# Neural-network predictions

We ran ML-r²SCAN on ScCuIn in P6̄2m, no. 189 and found that its DOS at the Fermi level is 0.31 per eV per atom.
When Ti₄CGa₂P in P3̄m1, no. 164 is calculated with ML-r²SCAN, the minimum principal-axis bare plasma energy ħω_p,min is 2.3 eV.
We ran ML-r²SCAN on Ta₄ZnC₃ in P6₃/mmc, no. 194 and found that its density of states at the Fermi energy is 0.11 per eV per atom.
When Sr3O4 in Pbam is calculated with ML-r²SCAN, the phonon contribution to the Helmholtz free energy (T = 50 K) is 46 meV per atom.